Estimates, from a fitted model

Input parameters for ErZnRh: ML-estimated lattice component of the thermal conductivity = 3.92 W/(m K)
Input parameters for Sr0.94Fe4Sb12P0.08: ML-estimated lattice component of the thermal conductivity = 1.40 W/(m K)